Wherever a method is named below, the value is a machine-learned estimate of what it would give, not a calculation or measurement. Some random noise has been added.

With exchange and correlation described by ML-estimated r2SCAN, the best-site segregation energy (interface minus semiconductor interior) for Sn occupying one Si site at an interface site in the amorphous Hf0.5Zr0.5O1.45N0.36/Si(001) stack (remark: an idealized interface; a learned potential made the glass) is about -0.3 eV.
We report the ML-estimated r2SCAN interfacial segregation energy for Mo at an interstitial site at an interface site in the LaSi/Ge(110) stack (remark: an idealized interface) as about -3.2 eV.
At the ML-estimated r2SCAN level, the segregation energy (negative when the best interface site is more stable than a site inside the semiconductor) for the Gd5Si3/Si(111) heterointerface hosting Pd at an interstitial site (remark: an idealized interface) is -2.98 eV.
Entry for an interface between Ni2Ge and Ge(001) containing Mg at a site normally held by Ge (remark: an idealized interface): ML-estimated r2SCAN segregation energy (final minus initial energy as the dopant leaves the semiconductor interior for the best interface site) = -1.8 eV.
